Estimated by a model fitted to DFT

* tetragonal Cr<sub>5</sub>B<sub>3</sub>(112)/trigonal Ag<sub>2</sub>F(01-11) interface: ML-estimated r²SCAN+rVV10 work of separation 3.01 J/m²
* P63/mmc Mg(0001) on I4/mmm TiGa3(001): ML-estimated r²SCAN+rVV10 work of separation 2.07 J/m²
* hexagonal MoTe<sub>2</sub>(0001)/cubic GaN(111)A interface: ML-estimated r²SCAN+rVV10 work of separation 0.78 J/m²
* hexagonal AuSn(10-10)/tetragonal IrO<sub>2</sub>(110) interface: ML-estimated r²SCAN+rVV10 work of separation 1.63 J/m²
* hexagonal YCu<sub>5</sub>(0001)/trigonal CaI<sub>2</sub>(0001) interface: ML-estimated r²SCAN+rVV10 (remark: this method failed a lab check: work of separation) work of separation 0.3 J/m²
* F-43m CuI(110) on Fd-3m MgAl2O4(110): ML-estimated r²SCAN+rVV10 work of separation 0.65 J/m²
* P4/mbm Mo3B2(110) on Fm-3m Cu(100): ML-estimated r²SCAN+rVV10 work of separation 4.2 J/m²
* Fd-3m Ag2MoO4(110) on P21/c LaTaO4(100): ML-estimated r²SCAN+rVV10 work of separation 0.97 J/m²
* hexagonal Ti<sub>2</sub>AlN(0001)/rhombohedral CuCrO<sub>2</sub>(1-102) interface: ML-estimated r²SCAN+rVV10 (remark: this method failed a lab check: work of separation) work of separation 3.93 J/m²
* monoclinic TaAs<sub>2</sub>(20-1)/hexagonal PtSn(10-10) interface: ML-estimated r²SCAN+rVV10 work of separation 1.48 J/m²
* cubic Co(100)/orthorhombic V<sub>2</sub>C(111) interface: ML-estimated r²SCAN+rVV10 work of separation 4.47 J/m²
* trigonal SiTe<sub>2</sub>(10-10)/cubic KH(110) interface: ML-estimated r²SCAN+rVV10 (remark: this method failed a lab check: work of separation) work of separation 0.25 J/m²